Properties predicted by machine learning for real and hypothetical materials:

[ML-HSE06 + SOC] Al0.375Ga0.625P0.0625Sb0.9375/Al0.625Ga0.375As0.4375Sb0.5625 heterostructure on InP(001) (remark: this method failed a lab check): valence-band edge of Al0.375Ga0.625P0.0625Sb0.9375 above that of Al0.625Ga0.375As0.4375Sb0.5625 = 0.47 eV
[ML-r2SCAN+rVV10] monoclinic Cs2CeAs2O6 in C2/m: E_f = -2.20 eV/atom
[ML-r2SCAN+U] K2NaCrF6 in Fm-3m: hole effective mass = 15.3 m_0
[ML-DFT-HSE06] monoclinic ZrTeO in C2/m: estimated band gap = 0.64 eV